Estimates for ideal, clean interfaces

Crystal, Functional, Remark, Work of separation W_sep [J m-2]
P42/mnm MoO2(100) on I4/mmm TiH2(101), surrogate r2SCAN+rVV10, -, 2.5
Ti3AlC (100) deposited on SrO (100), surrogate r2SCAN+rVV10, this method failed a lab check: work of separation, 1.2